Q: What does ML-r2SCAN meta-GGA give for Mg2PdAu6 (space group Pm)?
A: The first (lowest) plasmon energy is 12.7 eV.

Q: What does ML-r2SCAN+rVV10 with HSE06 band edges give for ZnGeN2 (010) [Pna2_1]/CdSe (110) [F-43m]?
A: The conduction-band edge of the film above that of the substrate is 1.22 eV.